Estimates for ideal, clean interfaces

Ba$_{2}$OTe (001) [P4/nmm] with a palladium monotelluride (0001) [P6$_{3}$/mmc] overlayer was studied in ML-r2SCAN+rVV10 (remark: this method failed a lab check: work of separation), where its interfacial work of separation equals 0.88 J m⁻².
P63/mmc Be(0001) on Fm-3m SrO(100) was studied in ML-r2SCAN+rVV10 (remark: this method failed a lab check: work of separation), where its interfacial work of separation equals 0.72 J m⁻².
LaOS (110) [Cmce] with a beryllium (10-10) [P6$_{3}$/mmc] overlayer was studied in ML-r2SCAN+rVV10 (remark: this method failed a lab check: work of separation), where its interfacial work of separation equals 1.01 J m⁻².
HfMo$_{2}$ (110) [Fd-3m] with a Hf$_{3}$Si$_{2}$ (100) [P4/mbm] overlayer was studied in ML-r2SCAN+rVV10, where its interfacial work of separation equals 4.16 J m⁻².
Within ML-r2SCAN+rVV10, aluminum (001) on top of vanadium nitride (110) (remark: this method has passed no lab check, and failed one on pairs that react) is found to have an interfacial work of separation of 2.7 J m⁻².
Within ML-r2SCAN+rVV10, AlGaN$_{2}$ (100) [Pmc2$_{1}$] [wurtzite (11-20)] with a HfRu (110) [Pm-3m] overlayer (remark: this method failed a lab check: work of separation) is found to have an interfacial work of separation of 2.81 J m⁻².
Within ML-r2SCAN+rVV10, Sm$_{2}$O$_{2}$Te (103) [I4/mmm] with a niobium (110) [Im-3m] overlayer (remark: this method failed a lab check: work of separation) is found to have an interfacial work of separation of 1.92 J m⁻².
rhodium (111) [Fm-3m] with a CaTi$_{2}$O$_{4}$ (001) [Cmcm] overlayer was studied in ML-r2SCAN+rVV10, where its interfacial work of separation equals 2.57 J m⁻².
Within ML-r2SCAN+rVV10, lanthanum yttrium oxide (001) [Pnma] with a sodium peroxide (10-10) [P-62m] overlayer is found to have an interfacial work of separation of 1.88 J m⁻².
Pnma NiGe(001) on P-6m2 MoC(10-10) was studied in ML-r2SCAN+rVV10, where its interfacial work of separation equals 2.98 J m⁻².
Within ML-r2SCAN+rVV10, SrMg$_{2}$As$_{2}$ (0001) [P-3m1] with a Co$_{2}$FeAl (111) [Fm-3m] overlayer (remark: this method failed a lab check: work of separation) is found to have an interfacial work of separation of 1.53 J m⁻².
Within ML-r2SCAN+rVV10, strontium indate (001) [Pnma] with a thorium monoselenide (100) [Fm-3m] overlayer (remark: this method failed a lab check: work of separation) is found to have an interfacial work of separation of 1.99 J m⁻².
Within ML-r2SCAN+rVV10, chromium nitride (100) [Fm-3m] with a PdCu$_{3}$ (110) [Pm-3m] overlayer (remark: this method failed a lab check: work of separation) is found to have an interfacial work of separation of 2.12 J m⁻².
Fd-3m YNi2(110) on Pbcn W2C(010) was studied in ML-r2SCAN+rVV10, where its interfacial work of separation equals 4.58 J m⁻².
Within ML-r2SCAN+rVV10, zinc pyrovanadate (021) [C2/m] with a cobalt (100) [Fm-3m] overlayer (remark: this method failed a lab check: work of separation) is found to have an interfacial work of separation of 1.27 J m⁻².
P-62m Yb3Si5(10-11) on Pnma Ru2Si(010) was studied in ML-r2SCAN+rVV10, where its interfacial work of separation equals 3.38 J m⁻².